Estimates, from a fitted model

Columns: ML-estimated band gap [eV]; ML-estimated optical dielectric constant; ML-estimated total thermal conductivity [W/m·K]
SrCoSO (Cmcm) = 1.34 5.00 2.56
Ba2Al2Se3Te2 = 2.64 5.4 0.79
Y6CdOsO12 = 1.58 4.28 2.47
TeIBr7 = 1.83 5.2 0.60
K2SiAs2 = 1.57 5.7 1.75
RbEuSiS4 = 1.77 4.94 1.32
K2Dy2Zr3O10 = 4.96 3.88 2.57
As0.4P0.6 = 0.21 12.2 12.3
AgBi2Se3Cl0.4Br0.6 = 0.87 13.6 0.325
B0.7Ga0.3N = 5.32 4.48 25.3
SnBrF = 3.51 4.57 0.83
Cd0.92Ca0.08O (Fm-3m) = 2.75 4.98 3.72
LaTlTe3 = 0.60 12.2 5.1
O1.9Ru0.96Te0.04 = 0.60 15.9 24.1
YBiTeSO = 0.43 12.5 1.16
NiPO3 = 4.11 3.20 6.5